Estimated by a model fitted to DFT

## film of CsCl-type ErMg (100) on monoclinic La₂Si₂O₇ (011)
surrogate r²SCAN+rVV10 results
remark: this method failed a lab check: work of separation
work of separation: 1.64 J/m^2

## film of cubic Cu₃TaSe₄ (110) on orthorhombic LaRhO₃ (001)
surrogate r²SCAN+rVV10 results
work of separation: 1.39 J/m^2

## film of hexagonal Ru (0001) on rhombohedral ZnGeO₃ (0001)
surrogate r²SCAN+rVV10 results
remark: this method failed a lab check: work of separation
work of separation: 1.22 J/m^2

## Cmcm HfGe2(001) on Pbca ZnAs(100)
surrogate r²SCAN+rVV10 results
remark: this method failed a lab check: work of separation
work of separation: 1.1 J/m^2